Estimates, from a fitted model

Columns: ML-estimated mean atomic volume [Å³]; ML-estimated thermal conductivity [W m⁻¹ K⁻¹]; ML-estimated Debye temperature [K]; ML-estimated melting point [K]; ML-estimated Young's modulus E [GPa]
Cs₆Ta₄Te₂₅ | 37.7, 0.72, 126, 943, 23.2
K₃I₀.₉₂Br₀.₀₈O | 30.0, 0.99, 215, 930, 30.7
As₄In₃O₁₆Rb₃ | 15.55, 2.47, 333, 1435, 79
Co₂HfSi | 12.99, 20.3, 406, 1977, 249
FeNiRu2 | 12.69, 44.6, 428, 1754, 276
CuTaPt2 | 14.70, 33.6, 293, 1880, 252
Li₆O₂₀Pb₄W₃ | 11.49, 2.43, 367, 1276, 136
O₁₅Rh₈ | 10.35, 42.3, 519, 1714, 230
AuMo₂O₈Rb | 16.03, 1.82, 224, 947, 44.2
I₂IrO₇ | 14.74, 2.05, 225, 732, 54
Ba₂Hf₇O₁₆ | 13.19, 2.59, 436, 2583, 231
ZnH2C2O4 | 11.38, 1.92, 307, 557, 29.8
HoRu₄Sn₁₂ | 21.6, 5.3, 257, 1363, 121
CsH₃Si | 20.8, 1.59, 171, 520, 13.7
B₁₀Lu₂Rh₁₄Ti₅ | 12.04, 17.6, 497, 2039, 311
Li2TeBr6 | 28.5, 0.55, 156, 675, 21.1
As₄CsLuO₁₂ (P2₁) | 15.59, 2.49, 320, 1295, 70
S₇SnSrTb₂Zn | 22.7, 0.81, 278, 1423, 72
NdAg₀.₉Si₁.₁ | 21.1, 3.71, 312, 1625, 127
Br₇Pt₃ | 27.2, 2.10, 126, 601, 23.0
C6H2OKBr2I3 | 22.0, 1.11, 138, 552, 11.7
MnNiH4ClO6 | 10.55, 2.22, 380, 753, 53
NaGe2BH2O7 | 11.04, 2.12, 426, 963, 75
AgGe₃H₅O₂S | 14.69, 1.18, 230, 562, 27.6